The ML-estimated elastic constant C11 of Hf6Co7Si16 is 291 GPa at ambient temperature.
The ML-estimated static permittivity of Ca2MnGa2O7 (P-421m) is 14.4 at ambient temperature.
The ML-estimated heat of formation of NaH2BrO is -1.38 eV/at. at ambient temperature.
The ML-estimated high-frequency dielectric constant of Pr3Pd2F13 is 2.12 at ambient temperature.
The ML-estimated heat of formation of iridium diboride (IrB2) is 0.01 eV/at. at ambient temperature.
The ML-estimated static permittivity of KTa0.65Nb0.001O3.349 is 7.3 at ambient temperature.
The ML-estimated modulus of compression of chromium diarsenide (CrAs2) is 120 GPa at ambient temperature.
The ML-estimated atomic volume Ω of K3Ta2Cl9 is 27.5 Å³/atom at ambient temperature.